Within ML-r²SCAN+rVV10 with HSE06 band edges, Fm-3m LiF(100) on Pnma LaYO3(100) is found to have a valence-band offset (film minus the substrate) of -3.50 eV. Ba2Ge9W3O24 [R3] was studied in ML-DFT (r2SCAN), where its ε_s equals 12.2. Within ML-DFT (r2SCAN), the (101) surface of Y4CuBi [P21/m] is found to have a surface energy per unit area of 0.97 J/m². Within ML-DFT (r2SCAN), the interface between Mo2N and InP(001) is found to have an interfacial energy γ of 0.81 J/m². Within ML-DFT (PBEsol), PtZr3N4 [I4/mmm] is found to have an electrical resistivity at 300 K of 33.6 μΩ cm. Within ML-DFT (r2SCAN), Ba2Gd(BO3)2Cl(10-1) surface [P21/m] is found to have a surface energy per unit area of 0.62 J/m². Within ML-hybrid DFT (HSE06), NiPd3Bi8 [R-3] is found to have a predicted band gap of 0.00 eV. Within an ML model of a dielectric-dependent hybrid+SOC, the PbHf0.75Sn0.25O3/LaAl0.25Lu0.75O3 interface, (001) orientation, at the in-plane lattice constant of Ba0.5Ca0.5Zr0.5Hf0.5O3 (remark: this method failed a lab check) is found to have a conduction-band offset (second layer minus the first layer) of 2.90 eV. Within ML-hybrid DFT (HSE06), Na2Zn2Al7Sb9 [R-3] is found to have a predicted band gap of 1.07 eV. Within ML-DFT (r2SCAN), PtAlSi(001) surface [Cmce] is found to have a surface energy per unit area of 1.46 J/m². Tm2W2Sn(11-1) surface [C2/c] was studied in ML-RPBE, where its E_ads of NH2 (RPBE) equals -1.27 eV. Within ML-r²SCAN+rVV10, amorphous Si86La14 oxide (remark: a learned potential made the glass) is found to have an energy of formation ΔE_f of -3.08 eV per atom.